Approximate values: calculated results with some random noise added.

The approximate HSE06+SOC functional places the ΔEv (first layer relative to the second layer) for Zn0.6875Mg0.3125S0.1875Se0.8125/Ge on GaAs(110) at about -2.07 eV.
[approximate HSE06+SOC] The ΔEv (first layer relative to the second layer) for the AlGaSb (Al content 18.75%)–AlSb heterointerface (substrate: AlSb(001)) is 0.3 eV.
Q: What is the approximate HSE06+SOC ΔEv (first layer relative to the second layer) for the InP–Cd₀.₃₁₂₅Mg₀.₆₈₇₅S₀.₁₂₅Se₀.₈₇₅ heterointerface (substrate: InP(110))? A: about 0.84 eV.
As for the β-(Al₀.₇₅In₀.₂₅)₂O₃–β-Al₁.₅In₀.₂₅Ga₀.₂₅O₃ heterointerface (substrate: β-Al₁.₅In₀.₂₅Ga₀.₂₅O₃(001)) (remark: this method failed a lab check: barrier for holes), the ΔEv (first layer relative to the second layer) with approximate dielectric-dependent hybrid+SOC comes out at about 0.1 eV.
The entry for the Sr₀.₅Pb₀.₅Hf₀.₅Ti₀.₅O₃–LaScO₃ heterointerface (substrate: KTaO₃(001)) records the approximate dielectric-dependent hybrid+SOC ΔEv (first layer relative to the second layer) as about 0.9 eV.
The approximate dielectric-dependent hybrid+SOC value of the ΔEv (first layer relative to the second layer) for the β-AlGaO₃–β-Al₁.₂₅In₀.₂₅Ga₀.₅O₃ heterointerface (substrate: β-AlGaO₃(001)) (remark: this method failed a lab check: barrier for holes) is about 0.12 eV.
The approximate HSE06+SOC data give the ΔEv (first layer relative to the second layer) for AlAs0.5625Sb0.4375/In0.625Ga0.375As on InP(001) as about -0.12 eV.
Applied to GaAs0.5Sb0.5/In0.1875Al0.8125As on GaAs0.5Sb0.5(001), approximate HSE06+SOC gives the ΔEv (first layer relative to the second layer) as about 0.70 eV.
With the approximate dielectric-dependent hybrid+SOC functional, the ΔEv (first layer relative to the second layer) for the KNbO₃–KTa₀.₂₅Nb₀.₇₅O₃ heterointerface (substrate: KNbO₃(001)) works out to 0.0 eV.
